- Mg4ZnO5 (C2/m), zinc-site lithium: ML-DD-RSH-CAM (remark: further charges may be stable) (0/-) CTL above the VBM 1.52 eV